1. amorphous tantalum-arsenic-tellurium-sulfur (5 at.% Ta, 12 at.% As, 15 at.% Te and 68 at.% S): an ML model of a learned potential density 3.31 g/cm³
2. SiAs₄Se₈ in No. 216, (100) surface: ML-r2SCAN+rVV10 ionization energy 5.22 eV
3. CdTe(001)/Ca₅Au₂ interface: ML-r2SCAN with HSE06 band edges (remark: this method failed a lab check) electron barrier -0.26 eV
4. Al₂ZrB₂₈ in No. 1: ML-r2SCAN meta-GGA formation energy -0.10 eV/atom